Task: estimate the ML-r2SCAN result for amorphous Fe0.67Co0.15P0.18 (remark: a learned potential made the glass).
Answer: ΔE_form -0.10 eV per atom

Task: estimate the ML-r²SCAN+rVV10 result for Sb2Se2S (2L) (remark: this method failed a lab check).
Answer: interfacial work of separation 0.297 J m-2

Task: estimate the ML-r²SCAN with hybrid band edges result for Si0.9Hf0.1O1.22N0.52 on a monolayer MoSe2 substrate (remark: a learned potential made the glass; this method failed a lab check).
Answer: conduction band lineup (Si0.9Hf0.1O1.22N0.52 measured from MoSe2) 2.14 eV

Task: estimate the ML-r²SCAN+rVV10 result for Al(111) bonded to CaZrO3(001) (orthorhombic perovskite type) (remark: this method failed a lab check).
Answer: ideal work of separation (W_sep) 1.26 J m-2

Task: estimate the ML-r2SCAN result for chalcopyrite AgAlTe2(110).
Answer: valence band maximum below the vacuum level 5.57 eV

Q: What does ML-HSE06 give for Zn4Ga3Fe5O16 in R32?
A: The static relative permittivity is 13.8.

Q: What does ML-r2SCAN give for the α-FeSi2/AlGaSb2(110) interface?
A: The specific interfacial energy is 1.59 J m-2.

Task: estimate the ML-r²SCAN+rVV10 result for TlNbO2F2 in P31m, no. 157.
Answer: elastic shear modulus 20.2 GPa